Estimates for ideal, clean interfaces

With surrogate r2SCAN+rVV10, we obtain for the cubic ScB12(110)/cubic Sc4C3(110) interface (remark: this method failed a lab check: work of separation) a work of separation W_sep of 3.86 J/m2. With surrogate r2SCAN+rVV10, we obtain for the cubic RuAl(111)/orthorhombic HfSi2(001) interface a work of separation W_sep of 4.88 J/m2. With surrogate r2SCAN+rVV10, we obtain for the pyrochlore Bi2Ir2O7(111)/cubic SrF2(111) interface (remark: this method failed a lab check: work of separation) a work of separation W_sep of 0.75 J/m2. With surrogate r2SCAN+rVV10, we obtain for the fcc Au(111)/orthorhombic FeSe2(001) interface (remark: this method failed a lab check: work of separation) a work of separation W_sep of 1.3 J/m2.